Learned estimates of DFT results for known or invented materials (not simulated directly):

With ML-r2SCAN, we obtain for RbKCO3 (C2/c) a maximum polar LO phonon wavenumber of 1499 cm^-1.
Calculations on rhombohedral CP$_3$F$_{12}$ (No. 167) with ML-r2SCAN yield a maximum polar LO phonon wavenumber of 1178 cm^-1.
Calculations on orthorhombic (H$_3$O)CdCl$_3$ (No. 62) with ML-r²SCAN and r²SCAN+rVV10 yield a maximum polar LO phonon wavenumber of 3532 cm^-1.
Calculations on hexagonal SrLi$_2$AsP$_3$O$_{12}$ (No. 173) with ML-r2SCAN yield a maximum polar LO phonon wavenumber of 1226 cm^-1.